Surrogate-model predictions

{"formula": "alpha-Al2O3", "sg": "No. 167", "case": "(Zr_Al–P_Al) defect complex", "xc": "estimated DFT-HSE06", "complex binding energy for neutral pair from neutral constituents (energy released on pairing) [eV]": 1.55}
{"formula": "ZnGaInO4", "sg": "No. 10", "case": "(S_O–Ca_Ga) defect complex, atomically ordered alloy", "xc": "ML-estimated DFT-HSE06", "remark": "shallow levels aren't counted", "trap level Et − Ev (−1/+1) [eV]": 1.66}